Estimates from a network trained on simulations for materials that may not exist (not simulated directly):

AcTlO3 (Pnma) by ML-r²SCAN => m$_h$* 1.14 mₑ